Learned estimates of DFT results for real and hypothetical materials

compound  space group  system  method  remark  result
Ni5Ga3 on AlN(0001)  -  -  ML-r2SCAN with HSE06 band edges  this method failed a lab check  Schottky barrier Φn 2.60 eV
Zn2FeAl  Fm-3m  Al and Fe on each other's sites, charge: 0  ML-r²SCAN  -  total energy change on exchanging the positions of two nearby atoms 0.25 eV
ordered SnSb₀.₅As₀.₅  R3̄m  -  ML-r²SCAN  -  plasma energy 8.45 eV
a-HfO₂ covered by Au₃Tc  -  -  ML-r²SCAN  a learned potential made the glass; this method failed a lab check  effective workfunction Φ_eff 4.68 eV
BaZnOSe  Pca2₁  -  ML-HSE06  -  predicted bandgap energy 2.99 eV
pyrite-type rhodium ditelluride(110) surface  -  -  ML-r2SCAN+rVV10  -  WF 4.88 eV
AlN(0001̄)–PdGa interface  -  -  ML-r2SCAN with HSE06 band edges  this method failed a lab check  Schottky barrier Φn 3.17 eV
bcc Mo(110) on a cubic ZnGa₂O₄(100) substrate  -  -  ML-r2SCAN+rVV10 with HSE06 band edges  this method failed a lab check  Schottky barrier Φn 0.54 eV
TiAs12  I4/mmm  -  ML-r²SCAN  -  formation enthalpy 0.01 eV atom⁻¹
Sc₁₁Be₈Cu₆Ge₈BiPb  P1̄  -  ML-PBEsol  -  bulk modulus B0 100 GPa
amorphous Lu87La13 oxide  -  -  ML-r2SCAN+rVV10  a learned potential made the glass  mass density (ρ) 8.81 g/cc
Cs6CaSe4  P63mc  -  ML-r2SCAN+rVV10  without LO-TO splitting  highest-frequency Γ mode without LO–TO splitting 197 cm⁻¹
Ni2Cr2Ti2O9  P-3c1  (0001) surface, from the bulk band edges  ML-HSE06  -  IP 6.10 eV
cubic YP(100) on a cubic ScPdSb(110) substrate  -  -  ML-r2SCAN+rVV10 with HSE06 band edges  this method failed a lab check  Schottky barrier Φn 0.51 eV
α-elemental tantalum  -  palladium dissolved at low concentration  ML-r²SCAN  -  solution energy relative to the elemental solute -0.74 eV
Se-S-As-Te glass (34 at.% S, 18 at.% As and 12 at.% Te, balance Se)  -  -  ML-r2SCAN+rVV10  a learned potential made the glass  energy of formation from the elements 0.05 eV atom⁻¹